All values below are estimates from a machine-learned model of what the named method would give, not calculations or measurements. Some random noise has been added.

In ML-predicted HSE06, the neutral-state binding energy associated with an extra Sc atom between lattice sites and the Fe-on-Zn substitution side by side in crystalline InGaZnO4, with Ga and Zn ordered in rows is about 0.95 eV.
[ML-predicted HSE06] The defect-pair binding energy (all species neutral, positive for attraction) for the Li_Y substitutional defect and the Hf interstitial in adjacent positions in the Y2O3 (Ia-3) lattice is 8.31 eV.
ML-predicted HSE06 | the nearest-neighbour pair of a single Ti atom replacing Zr and Na on the Zr sublattice in ZrO2 | binding energy (separated minus paired, all defects neutral) | 0.5 eV
Here the defect binding energy (pair and separate parts all uncharged, positive means bound) for a defect pair in bixbyite Y2O3 with substitutional Ga on the Y site next to a single H atom replacing O is given by ML-predicted HSE06 as 0.4 eV.
